Approximate values from a learned model for materials that may not exist (not first-principles results).

Calculations on a film of ZnO(10-10) (P6_3mc) on SiC(100) (F-43m) with ML-r2SCAN+rVV10 with HSE06 band edges yield a valence offset (film less substrate) of -1.50 eV.
With ML-r2SCAN+rVV10 with HSE06 band edges, we obtain for P21/c HfO2(111) on P21/c La2SiO5(100), fit 3 a valence offset (film less substrate) of -0.11 eV.
With ML-r2SCAN+rVV10 with HSE06 band edges, we obtain for Amm2 BaTiO3(100) on Fm-3m PbS(100) a valence offset (film less substrate) of -2.76 eV.
With ML-r2SCAN+rVV10 with HSE06 band edges, we obtain for a film of RbCl(110) (Fm-3m) on MgSe2(100) (Pa-3) a valence offset (film less substrate) of -2.40 eV.
Calculations on P-421m AgYTe2(001) on I-42d CuGaSe2(110) with ML-r2SCAN+rVV10 with HSE06 band edges yield a valence offset (film less substrate) of 0.15 eV.
Calculations on a film of Cu2CdSiS4(010) (Pmn2_1) on AgInO2(11-20) (R-3m) with ML-r2SCAN+rVV10 with HSE06 band edges yield a valence offset (film less substrate) of 0.47 eV.
With ML-r2SCAN+rVV10 with HSE06 band edges, we obtain for P-3m1 BaMg2As2(0001) on R-3m Sr3P2O8(01-15), fit 2 a valence offset (film less substrate) of 4.21 eV.
Calculations on F-43m GaSb(111)A on Pa-3 MgSe2(110) with ML-r2SCAN+rVV10 with HSE06 band edges yield a valence offset (film less substrate) of 1.48 eV.
Calculations on a film of BiOCl(001) (P4/nmm) on Si3Ge(112) (P-4m2) [diamond structure (110)], fit 3 with ML-r2SCAN+rVV10 with HSE06 band edges yield a valence offset (film less substrate) of -3.12 eV.
Calculations on a film of BiF3(101) (Pnma) on LiNbO2(0001) (P6_3/mmc) with ML-r2SCAN+rVV10 with HSE06 band edges yield a valence offset (film less substrate) of -4.77 eV.
Calculations on a film of Ba2CaWO6(101) (I4/m) on LuNbO4(010) (C2/c) with ML-r2SCAN+rVV10 with HSE06 band edges yield a valence offset (film less substrate) of 2.24 eV.
Calculations on a film of LaAlO3(0001) (R-3c) on NaBr(100) (Fm-3m) with ML-r2SCAN+rVV10 with HSE06 band edges yield a valence offset (film less substrate) of -0.75 eV.
Calculations on a film of HoNiSb(100) (F-43m) on ScF3(100) (Pm-3m) with ML-r2SCAN+rVV10 with HSE06 band edges (remark: 4f levels left out) yield a valence offset (film less substrate) of 7.04 eV.
Calculations on a film of SrMg2N2(0001) (P-3m1) on YNiBi(110) (F-43m) with ML-r2SCAN+rVV10 with HSE06 band edges yield a valence offset (film less substrate) of -1.58 eV.
With ML-r2SCAN+rVV10 with HSE06 band edges, we obtain for a film of BN(0001) (P6_3/mmc) on Ba2ZrS4(101) (I4/mmm) a valence offset (film less substrate) of -1.36 eV.
With ML-r2SCAN+rVV10 with HSE06 band edges, we obtain for R-3m RbNdS2(0001) on P42/mnm SnO2(100), fit 2 (remark: 4f levels left out) a valence offset (film less substrate) of 3.19 eV.
With ML-r2SCAN+rVV10 with HSE06 band edges, we obtain for Pcca BiGaO3(001) on Cmc21 BaMgF4(010) a valence offset (film less substrate) of 3.39 eV.
With ML-r2SCAN+rVV10 with HSE06 band edges, we obtain for a film of ZrO2(11-1) (P2_1/c) on WSe2(0001) (P6_3/mmc) a valence offset (film less substrate) of -2.63 eV.
Calculations on Pn-3m Cu2O(110) on R3m MoS2(0001) with ML-r2SCAN+rVV10 with HSE06 band edges yield a valence offset (film less substrate) of 0.28 eV.
Calculations on Fddd Ag2SeO4(001) on Pnma BaCO3(001) with ML-r2SCAN+rVV10 with HSE06 band edges yield a valence offset (film less substrate) of 0.40 eV.
Calculations on a film of BaPdS2(110) (Cmcm) on CuInS2(110) (I-42d) with ML-r2SCAN+rVV10 with HSE06 band edges yield a valence offset (film less substrate) of -0.16 eV.
With ML-r2SCAN+rVV10 with HSE06 band edges, we obtain for a film of Cs2PtC2(10-10) (P-3m1) on MgTi2O5(001) (Cmcm) a valence offset (film less substrate) of 3.61 eV.
With ML-r2SCAN+rVV10 with HSE06 band edges, we obtain for a film of CsN3(112) (I4/mcm) on CsBr(110) (Pm-3m) a valence offset (film less substrate) of 0.43 eV.
With ML-r2SCAN+rVV10 with HSE06 band edges, we obtain for a film of PdF4(110) (Fdd2) on HfO2(100) (Pca2_1) a valence offset (film less substrate) of -0.58 eV.